Values estimated by a neural network for known or invented materials.

Compound  Symmetry  Method  Product of resistivity and mean free path [×10⁻¹⁶ Ω m²]
tetragonal Fe2IrPd  I4/mmm  ML-DFT (r2SCAN)  13.0
orthorhombic MgRhAuZn  Pmmm  ML-DFT (r2SCAN)  16.8
hexagonal SrCaMg2Sn2  P-6m2  ML-DFT (r2SCAN)  144
orthorhombic Ba2Cu3  Cmcm  ML-DFT (r2SCAN)  22.6